# Properties predicted by machine learning for real and hypothetical materials

Ag<sub>2</sub>CdSiTe<sub>4</sub> (space group I-42m, No. 121), Ag hopping between interstitial positions, ion charge: 1, path: the easiest by ML-HSE06 on a learned potential's paths → activation energy for migration 0.22 eV
VCuAl (space group P4/nmm, No. 129), Al hopping between interstitial positions, path: the easiest by ML-r2SCAN on a learned potential's paths → activation energy for migration 0.42 eV
Ba<sub>2</sub>Nb<sub>2</sub>SO<sub>10</sub> (space group Pbca, No. 61), Ba vacancy hopping, ion charge: 2, path: the easiest by ML-r2SCAN on a learned potential's paths → activation energy for migration 1.42 eV
MgAl<sub>6</sub>Nb<sub>6</sub>O<sub>18</sub> (space group R-3, No. 148), O vacancy hopping, ion charge: -2, path: the easiest by ML-r2SCAN on a learned potential's paths → activation energy for migration 1.47 eV